Q: What does ML-r²SCAN+rVV10 with HSE06 band edges give for N on P's site in AgIn3P2Se2 (space group P-4m2) (in the growth that favours it most) (remark: further charges may be stable)?
A: The formation energy (E_F = E_g/2) is 2.41 eV.

Task: estimate the ML-r2SCAN result for a neutral B vacancy in Pa2B5 (space group P21/c) (B-rich).
Answer: defect formation energy 2.18 eV

Q: What does ML-r²SCAN+rVV10 give for the (111) surface of NaZr2Sb3 (space group P-4m2)?
A: The WF is 4.05 eV.

Task: estimate the ML-r2SCAN result for Ti2N on Si(111), with segregated Ag.
Answer: interfacial energy 1.04 J/m²

Q: What does ML-r²SCAN+rVV10 give for corundum-type In2O3 (0001) with a CoAl (110) overlayer (remark: this method failed a lab check)?
A: The ideal work of separation (W_sep) is 1.54 J/m².

Q: What does ML-r²SCAN+rVV10 with HSE06 band edges give for corundum-type Al2O3 (11−20) with a Cu3Au (111) overlayer?
A: The φ_Bn is 3.39 eV.

Q: What does ML-BEEF-vdW, on RPBE's structures give for the (13-1) facet of monoclinic Ca2O3Zr (space group #6)?
A: The energy of adsorption E_ad of hydrogen at the BEEF-vdW level is -0.86 eV.

Task: estimate the ML-r²SCAN+rVV10 with HSE06 band edges result for the cubic PbS (111)/cubic BeS (111)B heterojunction.
Answer: ΔE_v (PbS relative to BeS) 1.34 eV

Task: estimate the ML-r²SCAN+rVV10 result for tetragonal BaWO4 (001) on top of tetragonal PtS (101) (remark: this method failed a lab check).
Answer: separation work 0.74 J/m²

Q: What does ML-HSE06+SOC give for MgSSe (Se fraction 0.1875)/In0.75Al0.25As0.875Sb0.125, coherently strained to (001)-oriented GaAs (remark: this method failed a lab check)?
A: The ΔE_v (MgS0.8125Se0.1875 relative to In0.75Al0.25As0.875Sb0.125) is -2.49 eV.

Task: estimate the ML-r²SCAN with HSE06 band edges result for a film of YPd3 on c-BN (110) (remark: this method failed a lab check).
Answer: φ_Bn 2.48 eV

Q: What does ML-HSE06 give for the (011) facet of triclinic Br24Cs2Fr4Hg9 (space group #2) (from the bulk band edges)?
A: The ionization energy is 6.88 eV.